{"compound": "NiCuGa2", "space_group": "Pmmn", "system": "(001) surface", "method": "an ML model of the study of adsorption in HSE06+D4 (starting from r2SCAN+rVV10's structures)", "O adsorption energy (HSE06+D4) [eV]": 0.67}
{"compound": "SrScGaSe2S", "space_group": "Cmcm", "method": "ML-r2SCAN and r2SCAN+rVV10", "static dielectric constant ε0": 21.7}